# Surrogate-model predictions (not calculations)

R-3m PtCoO2(0001) on Pna21 ZnSiN2(010) by ML-r2SCAN+rVV10 with HSE06 band edges (remark: this method failed a lab check) -> hole barrier height 2.3 eV